Learned estimates of DFT results for materials that may not exist (not simulated directly):

| crystal | space group | method | Fermi-surface rms average of vF [×10⁵ m/s] |
|---|---|---|---|
| CoPt₈ | Immm | ML-DFT-r2SCAN | 4.64 |
| Ti₃Be₇In₂ | P3̄m1 | ML-DFT-r2SCAN | 3.40 |
| HoMgTi2Mo12Pd | P-62m | ML-DFT-r2SCAN | 3.35 |
| Pb₃As₂ | R3̄m | ML-DFT-r2SCAN | 6.31 |
| CuGa5 | I4/mcm | ML-DFT-r2SCAN | 10.3 |
| NbMn4Pd | Cmm2 | ML-DFT-r2SCAN | 1.54 |
| Ba₂Ca₁₅NiAg | Pm | ML-DFT-r2SCAN | 2.42 |
| Mg₃Ge₂Fe₃ | I4₁md | ML-DFT-r2SCAN | 2.94 |
| TiRhPdNi | F4̄3m | ML-DFT-r2SCAN | 3.33 |
| Sc₄Mg₅Ge₆ | P1̄ | ML-DFT-r2SCAN | 3.11 |
| MgV4Rh5 | Amm2 | ML-DFT-r2SCAN | 2.73 |
| PdPt₃Li₂ | P4/mmm | ML-DFT-r2SCAN | 5.87 |
| SrY₂Ga | Cmcm | ML-DFT-r2SCAN | 2.42 |
| Li2Ta4Al3C3 | C2/c | ML-DFT-r2SCAN | 4.81 |
| Be₄RhN | C2/c | ML-DFT-r2SCAN | 4.78 |
| BaCa2V15Re12Pt | Amm2 | ML-DFT-r2SCAN | 2.26 |
| Mg₄Ag₅In | P4/mmm | ML-DFT-r2SCAN | 12.0 |
| ZrSc₃Co₂Pd₃ | C2/m | ML-DFT-r2SCAN | 3.00 |
| In₄Sn₁₂PdRu₃ | Im3̄m | ML-DFT-r2SCAN | 4.05 |
| ZrRhGa | Imm2 | ML-DFT-r2SCAN | 3.94 |
| Sn₂Ag₂Ga₃ | Pccm | ML-DFT-r2SCAN | 9.2 |
| PtZn₃ | Imm2 | ML-DFT-r2SCAN | 10.1 |
| Bi4AlS7 | P-3m1 | ML-r²SCAN+rVV10 | 3.35 |
| LaRhAl | P6̄m2 | ML-DFT-r2SCAN | 4.56 |
| Ca₃NiGa₃ | C2/m | ML-DFT-r2SCAN | 4.05 |
| La₄MgFe₂S | P2/m | ML-r²SCAN+rVV10 | 2.49 |
| Ca₃ZrPd₄ | P4/mmm | ML-DFT-r2SCAN | 5.20 |
| Na₅Co₃F₁₂ | P6̄2m | ML-r²SCAN+U | 0.521 |
| Ti₂VMn | P4/mmm | ML-DFT-r2SCAN | 2.53 |
| Ce₁₂Cu₃Bi₁₆Pt₉ | I4̄3d | ML-r²SCAN+rVV10 | 1.73 |
| Y₆Ga₂NSe₃ | C2/m | ML-DFT-r2SCAN | 3.74 |
| Hf₄PdZn₅ | P4/mmm | ML-DFT-r2SCAN | 3.87 |